crystal; space group; functional; remark; result
ZrNi3(0001) on cubic ZnO(100); -; ML-r2SCAN+rVV10 with HSE06 band edges; this method failed a lab check; electron barrier -0.10 eV
bilayer Li2WSe4; -; ML-r2SCAN+rVV10; this method failed a lab check; work of separation 0.205 J/m²
KUTiO5; C2/c, No. 15; ML-r2SCAN+U; -; bulk modulus 80 GPa
In0.25Ga0.75P/ZnS0.375Se0.3125Te0.3125 heterostructure, pseudomorphic on Zn0.875Cd0.125Se(001); -; ML-HSE06 + spin-orbit coupling; this method failed a lab check; electron barrier from the first layer into the second 0.01 eV